Estimated by a model fitted to DFT

At the ML-estimated r²SCAN+rVV10 level, Au(111) on TiAl3(001) shows a work of separation of 3.4 J/m².

According to ML-estimated r²SCAN+rVV10, HfSiO4(100) on ZnCl2(110) has a work of separation of 0.7 J/m².

According to ML-estimated r²SCAN+rVV10, P21/c Pd7Se2(10-1) on R-3m KLaO2(10-14) (remark: this method failed a lab check: work of separation) has a work of separation of 1 J/m².

According to ML-estimated r²SCAN+rVV10, hexagonal MoS2(0001) on Ta3N5(110) has a work of separation of 0.4 J/m².